Surrogate-model predictions

Si₂N₂O (space group Cmc2₁, #36), Gaᵢ diffusion, orthorhombic, +3 charge state by estimated r²SCAN => migration barrier 0.71 eV
AlN (space group P6₃mc, #186), Geᵢ diffusion, wurtzite, +2 charge state by estimated HSE => migration barrier 1.28 eV
SiGe (space group F-43m), Nb migration by the interstitial mechanism, ordered zinc-blende, charge 0 by ML-HSE => migration barrier 2.02 eV
Sc2O3 (space group Ia-3), Co migration by the interstitial mechanism, bixbyite, charge +2 by surrogate HSE => migration barrier 1.57 eV
ordered In₀.₅Ga₀.₅As (space group P4̄m2, #115), Ptᵢ diffusion, ordered zinc-blende, +2 charge state by ML-estimated HSE => migration barrier 0.85 eV
ZrN (space group Fm3̄m, #225), migration of the Ca_N–V_N pair, rock-salt by ML-predicted r²SCAN => migration barrier 3.54 eV
HfO₂ (space group Pca2₁, #29), migration of the N_O–V_O pair, polar orthorhombic, +1 charge state by estimated r²SCAN => migration barrier 1.41 eV
ZnTe (space group F4̄3m, #216), Mnᵢ diffusion, zinc-blende, +2 charge state by surrogate HSE => migration barrier 0.66 eV
ZrO₂ (space group P4₂/nmc, #137), Luᵢ diffusion, tetragonal, +3 charge state by estimated r²SCAN => migration barrier 2.51 eV
Si (space group Fd3̄m, #227), migration of the Mn_Si–V_Si pair, diamond-cubic, +1 charge state by estimated HSE => migration barrier 1.49 eV
TaLiO₃ (space group R3c, #161), Pdᵢ diffusion, rhombohedral, +1 charge state by ML-predicted r²SCAN => migration barrier 1.22 eV
SiC (space group P6₃mc, #186), migration of the N_C–V_C pair, 4H, neutral by estimated r²SCAN => migration barrier 3.77 eV
AlLaO₃ (space group R3̄c, #167), Inᵢ diffusion, rhombohedral, +3 charge state by estimated HSE => migration barrier 1.33 eV
rock-salt titanium mononitride, diffusion of N-site Ag via N vacancies by ML-r²SCAN => migration barrier 3.61 eV
Cu2O (space group Pn-3m), Au migration by the interstitial mechanism, cuprite, charge +1 by ML-predicted r²SCAN => migration barrier 0.68 eV
HfSiO₄ (space group I4₁/amd, #141), Iᵢ diffusion, zircon-type, +1 charge state by estimated r²SCAN => migration barrier 0.31 eV
GaAs (space group F4̄3m, #216), migration of the Cl_As–V_As pair, zinc-blende, +3 charge state by ML-predicted HSE => migration barrier 2.34 eV
ZnSe (space group F4̄3m, #216), Sᵢ diffusion, zinc-blende, +2 charge state by ML-HSE => migration barrier 0.89 eV
Al₅Y₃O₁₂ (space group Ia3̄d, #230), Taᵢ diffusion, garnet, +3 charge state by ML-estimated r²SCAN => migration barrier 1.5 eV
TiO₂ (space group I4₁/amd, #141), Ruᵢ diffusion, anatase, +3 charge state by ML-estimated r²SCAN => migration barrier 1.38 eV
CdTe (space group F-43m), Si migration by the interstitial mechanism, zinc-blende, charge +4 by ML-predicted r²SCAN => migration barrier 1.3 eV
Au (space group Fm3̄m, #225), migration of the Nb_Au–V_Au pair, fcc by ML-r²SCAN => migration barrier 0.95 eV
YOF (space group R-3m), S migration by the interstitial mechanism, rhombohedral, charge +2 by ML-r²SCAN => migration barrier 1.51 eV
BeO (space group P63mc), Fe migration by the vacancy mechanism, wurtzite, on Be's site, paired with a vacancy of Be, charge -1 by ML-r²SCAN => migration barrier 2.16 eV